Estimates, from a fitted model

For each compound: ML-estimated Debye characteristic temperature [kelvins]; ML-estimated nanoindentation hardness [gigapascals]; ML-estimated thermal conductivity [W/mK]
As₂Mg = 267 3.4 3.98
Cr₅Eu = 345 4.5 8.0
C₀.₈₅S₀.₁₅ = 493 15 32.5
Mn₀.₀₆V₀.₉₄ = 406 3.2 27.5
GeHg₂S₄ = 187 1.5 0.83
ClMg₂Pd₃ = 259 2.9 36.5
AsRh2Se3.05Te0.95 = 255 4.2 1.89
Pt7Se8 = 202 2.4 21.6
La₂.₇EuAl₁.₃ = 160 1.3 5.1
PtSn₃Sr = 199 2.5 23.3
B₂CRh₂Tb = 371 10 21.3
Ga₂₀La₄Te = 297 3.9 17.4
GaS0.54Se0.46 = 226 2.0 8.6
BaGa2O4 = 356 5.9 3.67
CoLaSb [Pnma, No. 62] = 253 4.9 1.67
Al2Fe31Si6B6 = 508 9 11.3
Sc2Al = 420 3.3 13.7
AlTa₂Zr = 256 7.8 16.4
In₂LaRh₂ = 199 3.4 22.2
Ru₀.₉In₀.₁ = 423 4.9 32.9
Ge₂Ru₂Sr [I4/mmm, No. 139] = 289 5.1 18.4
CrFe₃O₆ = 586 10 7.7
CaInHg = 195 1.9 23.0
YCa₀.₇₁Ba₀.₂₉NiO₄ = 445 8 2.31